Calculated results with some random noise added

1. germanium, missing Ge atom paired with an extra, interstitial O atom: approximate HSE06 0/-1 level, VBM-referenced 0.38 eV
2. monoclinic HfO2 (space group P21/c), Sc on Hf's site next to interstitial F: approximate HSE06 (remark: Sc_Hf–F_i(0) can rearrange into a lower defect; the host may rearrange around Sc_Hf–F_i(0); Sc_Hf–F_i can rearrange into a lower defect; the host may rearrange around F_i(0); F_i can rearrange into a lower defect) binding energy with pair and constituents neutral 0.19 eV
3. GaAs (space group F-43m), nickel migration by the interstitial mechanism, zinc-blende, charge +1, unpaired electrons: 1: approximate r2SCAN hopping barrier for long-range diffusion (in all three dimensions) 0.46 eV
4. crystalline InGaZnO4, with Ga and Zn ordered in rows, nearest-neighbour pair of Al occupying one Ga site and the In monovacancy: approximate HSE06 (remark: Al_Ga–v_In(-2) can rearrange into a lower defect; Al_Ga–v_In can rearrange into a lower defect) binding energy (positive if they attract) (Al_Ga(0) + v_In(-2) → Al_Ga–v_In(-2)) 0.37 eV
5. fcc Rh, vacancy-mediated Mg_Rh (V_Rh partner): approximate r2SCAN kinetic barrier to long-range diffusion (in all three dimensions) 2.02 eV
6. wurtzite AlN, Zn_Al substitution beside germanium replacing an aluminum atom: approximate HSE06 binding energy (positive if they attract) (between neutral defects) 4.95 eV
7. zircon, ZrSiO4, F(i) in charge state -1: approximate r2SCAN migration barrier (along [0 0 1]) 0.52 eV
8. cubic Y2O3 (space group Ia-3), O_i interstitial beside Ge replacing an Y atom: approximate HSE06 (remark: Ge_Y–O_i(-1) is lower with its parts further apart) transition level above valence band (+1/-1) 1.53 eV
9. 4H-SiC, complex of the C vacancy and P occupying one Si site at nearest-neighbour separation: approximate HSE06 stabilization energy of the pair in P_Si(+1) + v_C(+2) → P_Si–v_C(+3) -0.8 eV
10. β-Ga2O3, substitutional carbon on the oxygen sublattice: approximate HSE06 position of the 0/-1 level above the VBM 3.71 eV
11. bulk 2H-WS2, Sn interstitial in charge state +2: approximate r2SCAN (remark: r2SCAN's barrier changed by -0.31 eV from the smaller supercell to the larger, so it may not be converged in the cell's size) migration enthalpy (within the (0 0 1) plane) 1.62 eV
12. HfZrO4 (space group Pc), Mg_Hf-W_Hf pair, an ordered alloy: approximate HSE06 thermodynamic -2/-3 level above the valence band 5.35 eV
13. diamond cubic Si, P on the Si site paired with P replacing a Si atom: approximate HSE06 transition level above valence band (+1/0) 0.68 eV
14. monoclinic ZrO2, La_Zr substitution: approximate HSE06 (remark: the host may rearrange around La_Zr(+1); the host may rearrange around La_Zr(+2)) ε(+2/+1) − E_V -0.35 eV
15. rock-salt MgO, Mg vacancy beside an Al_Mg substitution: approximate HSE06 transition level above valence band (+1/0) 0.62 eV
16. wurtzite ZnO (space group P63mc), In at a site normally held by Zn in the first coordination shell of substitutional Si on the Zn site: approximate HSE06 E_B (neutral) -0.4 eV